Estimates for ideal, clean interfaces

Within surrogate r²SCAN+rVV10, tetragonal CuBSe2 (110) with a bcc Nb (110) overlayer (remark: this method failed a lab check: work of separation) is found to have a work of interfacial separation of 2.4 J m⁻².
Within surrogate r²SCAN+rVV10, rhombohedral BiFeO3 (11-20) with a hexagonal CaP (10-10) overlayer is found to have a work of interfacial separation of 2.3 J m⁻².
Within surrogate r²SCAN+rVV10, β-CdUO4 (010) with a WC-type ZrTe (10-11) overlayer (remark: this method failed a lab check: work of separation) is found to have a work of interfacial separation of 2.4 J m⁻².
Within surrogate r²SCAN+rVV10, orthorhombic SiSe2 (110) with a matlockite-type PbBrF (001) overlayer is found to have a work of interfacial separation of 0.2 J m⁻².